Approximate values from a learned model (not first-principles results).

Th4C3As (space group R-3m), (01-12) surface
functional: ML-DFT (r2SCAN)
work function: 3.0 eV

NaZr6S8 (space group No. 148)
functional: ML-DFT (r2SCAN)
energy of formation: -1.8 eV per atom

AgCuCdSiS4 (space group No. 82), Er_{Cd} center, growth conditions most conducive to defect formation
functional: ML-r2SCAN+rVV10 with HSE06 band edges
remark: further charges may be stable
formation energy with Fermi level in mid gap: 1.2 eV

Ba3In2Ge4 (space group No. 12)
functional: ML-DFT (r2SCAN)
energy of formation: -0.6 eV per atom